Surrogate-model predictions

compound  theory  remark  work of separation [J/m²]
tetragonal IrO2(110) deposited on cubic Ca(100)  ML-predicted r2SCAN+rVV10  -  4
orthorhombic ZrTe5(010) deposited on cubic CoGa(110)  ML-predicted r2SCAN+rVV10  -  0.9
hexagonal Tm(0001) deposited on hexagonal BaAgSb(0001)  ML-predicted r2SCAN+rVV10  this method failed a lab check: work of separation  1
cubic YbIn(100) deposited on cubic K(111)  ML-predicted r2SCAN+rVV10  -  1
cubic YAg(111) deposited on SiC(100) [F-43m]  ML-predicted r2SCAN+rVV10  this method failed a lab check: work of separation  3.9
tetragonal TiAlN2(001) [rock salt (100)] deposited on cubic Li2Se(111)  ML-predicted r2SCAN+rVV10  this method failed a lab check: work of separation  0.7